VPtAs3O11 [R-3c] by ML-HSE06 → high-frequency dielectric constant 3.7